Surrogate-model predictions for real and hypothetical materials (not first-principles results)

| Formula | Space group | Case | Method | Remark | Result |
|---|---|---|---|---|---|
| tetragonal Ga8CoSm2 | P4/mmm | - | ML-DFT-r2SCAN | - | cohesive energy (E_coh) 3.7 eV per atom |
| melt-quenched amorphous Fe0.83B0.12Si0.05 | - | - | ML-DFT-r2SCAN | a learned potential made the glass | mean coordination 12 |
| orthorhombic Ti2C8As | Immm | - | ML-DFT-r2SCAN | - | ωp,max 4.8 eV |
| RbY2NbO6 | C2/m | - | ML-DFT-r2SCAN | - | frequency of the uppermost LO branch as q → 0 833 cm^-1 |
| tetragonal Cr2MnTiO8 | I-42d | - | ML-r²SCAN+U and HSE06 | - | largest piezoelectric shear constant d 5 pC/N |
| hexagonal V4SbZnN2 | P-6m2 | - | ML-DFT-r2SCAN | - | imaginary relative permittivity (2nk) at 633 nm 22 |
| tetragonal Al2CuAgSe4 | I-4 | - | ML-r²SCAN+rVV10 | - | energy separation between the two lowest conduction bands 1.0 eV |
| tetragonal Sn4Co3CdF16 | P4/mmm | - | ML-r²SCAN+U | - | net spin moment 0.00 μ_B/atom |
| orthorhombic Zn3Pu4CaO12 | Pna2_1 | - | ML-DFT-HSE06 | - | below-bandgap Fresnel reflectance 0.13 |
| cubic potassium fluorohafnate | Fm-3m | - | ML-r²SCAN+U | - | DOS-weighted average phonon frequency ωav 220 cm^-1 |
| tetragonal PdNi2MnN | P4/mmm | - | ML-DFT-r2SCAN | - | ε2 at 3 eV excluding the intraband (Drude) term 12 |
| orthorhombic RbAs | P2_12_12_1 | - | ML-r²SCAN and r²SCAN+rVV10 | - | ωLO,max 206 cm^-1 |
| cubic thallium vanadium sulfide | I-43m | - | ML-DFT-HSE06 | - | electronic polarizability αe 33 Å³ per formula unit |
| tetragonal MoLi4O5 | I4 | - | ML-r²SCAN+U shifted to the HSE06 gap | - | predicted absorption onset relative to the band gap 0.16 eV |
| Ni3PdO6 | R3 | at 300 K | ML-r²SCAN+U | - | κ_lat 20 W m⁻¹ K⁻¹ |
| tetragonal Cu2Sr3O7 | I4/mmm | - | ML-DFT-r2SCAN | - | average acoustic velocity 3.9 km/s |
| triclinic C14H9BrAl2 | P-1 | - | ML-r²SCAN+rVV10 shifted to the HSE06 gap | - | Δn (long-wavelength limit) 0.23 |
| CeLi4 | I4/mmm | - | ML-DFT-r2SCAN | - | B 16 GPa |
| triclinic Rh2Zr13 | P-1 | - | ML-DFT-r2SCAN | - | Fermi-level density of states g(EF) in the presence of SOC 1.1 per eV per atom |
| rhombohedral Sr4Ca4SiPd | R-3 | - | ML-DFT-r2SCAN | - | plasmonic quality factor −ε1/ε2 at 633 nm 0.8 |
| RbTlMnBr4 | P21/m | - | ML-r²SCAN+U+rVV10 shifted to the HSE06 gap | - | linear absorption coefficient (direct transitions, 589 nm) 0 per μm |
| tetragonal In4MgBa2Ge3 | P-4m2 | - | ML-DFT-r2SCAN | - | ε2 at 5 eV excluding the intraband (Drude) term 4.8 |
| orthorhombic GaRh2Sc2 | Immm | - | ML-DFT-r2SCAN | - | ε2 at 1.25 eV excluding the intraband (Drude) term 21 |
| triclinic SrBiSe4 | P-1 | - | ML-r²SCAN shifted to the HSE06 gap | - | birefringence (λ = 589 nm) 1.0 |
| monoclinic AuCu4 | C2/m | - | ML-DFT-r2SCAN | - | ε2 at 3 eV excluding the intraband (Drude) term 6.9 |
| tetragonal LiMnZr2 | P4/mmm | - | ML-DFT-r2SCAN | - | elastic stiffness C44 48 GPa |
| monoclinic BiHTe2O6 | Cc | - | ML-r²SCAN+rVV10 and r²SCAN | - | polaron binding energy for electrons 167 meV |
| monoclinic Ga4Ni13Ge2Sb2O28 | C2/m | - | ML-r²SCAN+U | - | energy change from FM to the most stable non-FM ordering -33 meV per magnetic atom |
| trigonal Ca2BaSe3 | P-3m1 | - | ML-r²SCAN+rVV10 | - | θ_Debye 285 K |
| cubic NbZn6Ho12 | Im-3 | - | ML-DFT-r2SCAN | - | αs (opaque sample) 42 % |
| tetragonal GaNi3Y2As4 | P-4m2 | - | ML-DFT-r2SCAN | - | √⟨v_F²⟩ 4.9 ×10⁵ m/s |
| trigonal RaLuIO6 | P312 | - | ML-DFT-r2SCAN | - | atomisation energy per atom including spin-orbit effects 4.6 eV per atom |